{"compound": "CeY2Ru2", "space_group": "C2/c", "system": "(20-1) surface", "method": "ML-DFT-r2SCAN", "E_vac − EF [eV]": 2.97}